Values estimated by a neural network for possibly hypothetical materials

Formula & Method & Remark & E [GPa] \\
\hline
Fe$_{0.45}$Nb$_{0.05}$B$_{0.45}$P$_{0.05}$ glass & ML-r2SCAN & a learned potential made the glass; the modulus is about 15% above a fully relaxed glass's & 226 \\
Ge$_{0.18}$Te$_{0.61}$Se$_{0.21}$ glass & ML-r²SCAN+rVV10 & a learned potential made the glass & 18 \\
Au$_{0.07}$Si$_{0.05}$Se$_{0.88}$ glass & ML-r²SCAN+rVV10 & a learned potential made the glass & 14 \\
amorphous Ca77Zr17Mg6 & ML-r2SCAN & a learned potential made the glass; the modulus is about 15% above a fully relaxed glass's & 20 \\
Si0.66Zr0.17Ti0.12Al0.05O1.97 glass & ML-r²SCAN+rVV10 & a learned potential made the glass & 70 \\
Ni$_{0.52}$B$_{0.48}$ glass (density 2.890 g/cm³) & ML-r²SCAN+rVV10 & a learned potential made the glass & 316 \\
amorphous Al78Hf15Nb7 oxide & ML-r²SCAN+rVV10 & a learned potential made the glass & 156 \\
hafnium yttrium silicon oxynitride glass (Y/(Hf+Y+Si) = 0.32, Si/(Hf+Y+Si) = 0.12, N/(N+O) = 0.28) & ML-r²SCAN+rVV10 & a learned potential made the glass & 134 \\
aluminum silicon hafnium oxynitride glass (Si/(Al+Si+Hf) = 0.19, Hf/(Al+Si+Hf) = 0.13, N/(N+O) = 0.26) & ML-r²SCAN+rVV10 & a learned potential made the glass & 164 \\
amorphous Ta60N40 & ML-r2SCAN & a learned potential made the glass; the modulus is about 15% above a fully relaxed glass's & 238 \\
amorphous Ga57Al43 oxide & ML-r²SCAN+rVV10 & a learned potential made the glass & 133 \\
amorphous In70Ga12Al11Zn7 oxide & ML-r²SCAN+rVV10 & a learned potential made the glass & 110 \\